Approximate values: calculated results with some random noise added.

Applied to a cubic InSb(110)/half-Heusler HoNiSb(110) junction (remark: 4f levels left out), approximate r2SCAN+rVV10 with HSE06 band edges gives the conduction offset (film less substrate) as -0.5 eV.
Approximate HSE06 + SOC predicts the hole barrier from the first layer into the second for a Ga0.625In0.375As/Al0.375Ga0.625As0.5625Sb0.4375 heterostructure on InP(001) to be -0.27 eV.
Entry for the Hf(0001)/Ti2N(111) interface: approximate r2SCAN+rVV10 work of separation = 3.51 J/m².
The approximate HSE06 number for the shift of the band offsets (In0.5Ga0.5P less GaAs) of nitrogen sitting on arsenic or phosphorus sites where the In0.5Ga0.5P layer meets the underlying GaAs(001) (1.56 x 10^14 cm^-2) is 0.0 eV.
If you need the metastable transition level below conduction band (+2/+1) for a defect pair of a S-site vacancy and Zn-site Al in zinc-blende ZnS, approximate HSE06 gives 1.8 eV.
The approximate r2SCAN (VASP, unrelaxed) prediction for the segregation energy from the bulk of Sb substituting for Ge in plane 3 (site 1, 4 Ge neighbors) at the a-Ti0.50Ge0.50/Ge interface, sample 2 is -0.39 eV.
